## AgPdGaO4 in Imma
ML-r2SCAN results
effective mass of holes: 2.42 m_e

## Mg2TaMoO6 in R3
ML-r2SCAN+U results
effective mass of holes: 7.7 m_e

## NaLi3F4 in Pmmn
ML-r2SCAN results
effective mass of holes: 4.7 m_e

## Cs2 Pt3 Se6 U1 in #69
ML-r2SCAN+rVV10 results
effective mass of holes: 4.4 m_e